Machine-learning estimates, not calculations

crystal & method & remark & W$_{sep}$ [J m-2] \\
\hline
Pm-3m TbMg(110) on P4/mmm TiAlN2(001) [rock salt (100)] & ML-estimated r2SCAN+rVV10 & - & 2.06 \\
Pb(001) on BeAl2O4(100) (olivine structure) & ML-estimated r2SCAN+rVV10 & this method failed a lab check: a work of adhesion's change between two substrates & 0.92 \\